## ZnZrGe (Pnma), neutral zirconium vacancy
ML-r2SCAN results
ΔM_tot per vacancy: -0.003 μB

## Hf2Cu4AuSi3 (P-4m2)
ML-r2SCAN results
volume-normalized absorption cross section of a small nanosphere in water (700–1350 nm): 5.50 μm²/μm³

## BiMg6YAs3P3 (C2/m)
ML-r²SCAN+rVV10 results
largest phonon DOS gap: 2 cm^-1

## VS2O6 (P4cc)
ML-r²SCAN+U shifted to the HSE06 gap results
refractive index perpendicular to the c axis at 589 nm: 1.83

## Pd5CaSe8 (F-43m)
ML-r2SCAN results
first (lowest) plasmon energy: 17.3 eV

## YAlPd6 (P4/mmm)
ML-r2SCAN results
absorptive part of the interband relative permittivity at 5 eV: 7.21

## Sn2Ni2VSc (Pmn21)
ML-r2SCAN results
ε_ionic: 6.9

## CaRu2Mg9 (P6/mmm)
ML-r2SCAN results
volume-normalized absorption cross section of a small nanosphere in water (700–1350 nm): 5.76 μm²/μm³

## ordered K1.5Rb0.5Na4Ge2O7 (I41/amd)
ML-r2SCAN results
cohesive energy Ec: 4.15 eV/atom

## MoNiF6 (R-3)
ML-r²SCAN+U and HSE06 results
total infrared absorption intensity: 2691 km/mol

## SbTeSi2 (P1)
ML-HSE06 results
refractive index: 3.43

## AgYSe2 (P-421m), hafnium on the silver site, in the growth that favours it most
ML-r²SCAN+rVV10 with HSE06 band edges results
remark: further charges may be stable
formation energy at the VBM for charge state 0: 3.30 eV

## Ge2SiAs3 (P-3m1)
ML-r²SCAN+rVV10 results
θD: 264 K

## SnRb4S4 (P-421c)
ML-r2SCAN results
maximum d33 over all directions: 9.0 pC/N

## NbSO5 (P1)
ML-r²SCAN+rVV10 shifted to the HSE06 gap results
Δn (long-wavelength limit): 0.268

## In3Ga11Cu3Pd2 (P312)
ML-r2SCAN results
absorptive part of the interband relative permittivity at 1.25 eV: 53.8